# A fitted model's guesses for real and hypothetical materials (not first-principles results)

crystal	space group	functional	result
Hf2NbTc	#225	ML-r2SCAN meta-GGA	K0 161 GPa
NiRh5Pt4	P4/mmm	ML-r2SCAN meta-GGA	predicted electronic band gap 0.00 eV